Estimates, from a fitted model

For each compound: ML-estimated band gap [electron-volts]; ML-estimated total thermal conductivity [W m⁻¹ K⁻¹]; ML-estimated ε_∞; ML-estimated bulk modulus B [gigapascals]
B2F10HTb | 10.09, 1.8, 1.90, 26
POS | 4.23, 3.6, 3.67, 14
In0.05Ga0.95Sb [F-43m] | 0.66, 13, 14.6, 55
Bi0.98Sb0.02TeBr | 0.58, 0.68, 10.6, 23
Cs0.06Rb0.94Br [Pm-3m] | 7.05, 1.5, 2.38, 15
KBa2PbS4Br | 2.24, 0.63, 4.68, 28
In0.96Ni0.04TaO4 | 4.65, 5.4, 4.43, 200
Rb2TaAgSe4 | 2.26, 0.65, 4.44, 16
Cd3In2Bi4Se4S8 | 1.19, 0.60, 10.6, 45
SiNF | 6.93, 21, 2.83, 69
NiSn2(SeN)2 | 0.91, 4.9, 9.1, 54
Mg0.7Ca7.307Ge2.043La7.949Se24 | 2.00, 0.79, 6.7, 53
CsZnN0.06P0.94O4 | 6.07, 1.4, 2.48, 36
Sr2Te5Pt [Pnma] | 0.56, 2.1, 12.0, 41
Rb2Ni3Se4 | 0.94, 1.6, 6.3, 24
SmErS3 | 2.22, 1.4, 6.8, 80